Machine-learning estimates, not calculations

CrB(010) on BaSnO₃(100)
functional: estimated r²SCAN+rVV10
remark: this method failed a lab check: work of separation
ideal work of separation: 3.6 J/m2

HfGe₂(001) on Ag₂F(101̄0)
functional: estimated r²SCAN+rVV10
ideal work of separation: 1.9 J/m2

Sb₂Te(0001) on Ti₂N(110)
functional: estimated r²SCAN+rVV10
ideal work of separation: 2.8 J/m2

Pm-3m TmAu(100) on P-43m Cu3NbS4(110)
functional: estimated r²SCAN+rVV10
remark: this method failed a lab check: work of separation
ideal work of separation: 2 J/m2

ZnGa₂O₄(111) on Ca₂SnO₄(010)
functional: estimated r²SCAN+rVV10
ideal work of separation: 2.7 J/m2

P4/mmm FeNi(100) on I4/mcm Nb5Si3(100)
functional: estimated r²SCAN+rVV10
ideal work of separation: 4.2 J/m2

Pt₅Se₄(001) on LaH₂(110)
functional: estimated r²SCAN+rVV10
ideal work of separation: 1.8 J/m2

Fm-3m HfN(100) on P4/nmm BaHCl(001)
functional: estimated r²SCAN+rVV10
remark: this method failed a lab check: work of separation
ideal work of separation: 0.7 J/m2

P42/mnm TaO2(100) on Cmmm BiTi8O7(010)
functional: estimated r²SCAN+rVV10
ideal work of separation: 1.6 J/m2

F-43m InP(100) on Cmc21 BaMgF4(010)
functional: estimated r²SCAN+rVV10
ideal work of separation: 0.5 J/m2

VRh₃(110) on NaLuS₂(101̄4)
functional: estimated r²SCAN+rVV10
remark: this method failed a lab check: work of separation
ideal work of separation: 2 J/m2

Im-3m Fe(100) on I4/mmm XeF2(101)
functional: estimated r²SCAN+rVV10
remark: this method failed a lab check: work of separation
ideal work of separation: 3 J/m2

ScGe₂(010) on Ti₂AlC(0001)
functional: estimated r²SCAN+rVV10
ideal work of separation: 4.8 J/m2

Bi₂SiO₅(100) on PrScO₃(100)
functional: estimated r²SCAN+rVV10
ideal work of separation: 1.9 J/m2

Hf₂Si(101) on In(101)
functional: estimated r²SCAN+rVV10
ideal work of separation: 2.3 J/m2

PtCoO₂(0001) on SrTe(100)
functional: estimated r²SCAN+rVV10
remark: this method failed a lab check: work of separation
ideal work of separation: 2.3 J/m2

Cu(100) on Ti₂Se(100)
functional: estimated r²SCAN+rVV10
ideal work of separation: 3 J/m2

R-3m Ti8C5(01-12) on P63/mmc Pm(0001)
functional: estimated r²SCAN+rVV10
ideal work of separation: 2.6 J/m2

YTaO₄(001) on WO₃(001)
functional: estimated r²SCAN+rVV10
ideal work of separation: 0.7 J/m2

LaYO₃(001) on cubic CdS(110)
functional: estimated r²SCAN+rVV10
ideal work of separation: 1 J/m2

SiO₂(100) (P4₁2₁2) on ilmenite-type CaSnO₃(101̄4)
functional: estimated r²SCAN+rVV10
ideal work of separation: 2.4 J/m2

TiCoSb(100) on MgO(100)
functional: estimated r²SCAN+rVV10
ideal work of separation: 1 J/m2

V(100) on MoB₂(011̄2)
functional: estimated r²SCAN+rVV10
ideal work of separation: 5.3 J/m2

Ta₄N₅(001) on Sr₄As₂O(001)
functional: estimated r²SCAN+rVV10
remark: this method failed a lab check: work of separation
ideal work of separation: 1.6 J/m2

CrSBr(001) on KBiS₂(112̄0)
functional: estimated r²SCAN+rVV10
ideal work of separation: 0.3 J/m2

Pt₂B(0001) on YPO₄(110)
functional: estimated r²SCAN+rVV10
remark: this method failed a lab check: work of separation
ideal work of separation: 1 J/m2

LaGa₂(0001) on δ-NbN(100)
functional: estimated r²SCAN+rVV10
ideal work of separation: 1.8 J/m2

Tm₂O₂S(011̄1) on SrMg₂N₂(101̄1)
functional: estimated r²SCAN+rVV10
ideal work of separation: 1.4 J/m2

PrHg(111) on TaSi₂(0001)
functional: estimated r²SCAN+rVV10
ideal work of separation: 2.5 J/m2

MnAs(101̄0) on Pb₂OClF(010)
functional: estimated r²SCAN+rVV10
remark: this method failed a lab check: work of separation
ideal work of separation: 0.5 J/m2

LaGa₂(101̄1) on NbIr(101)
functional: estimated r²SCAN+rVV10
ideal work of separation: 2.8 J/m2

TiB₂(0001) on La₂GeI₂(0001)
functional: estimated r²SCAN+rVV10
remark: this method failed a lab check: work of separation
ideal work of separation: 0.9 J/m2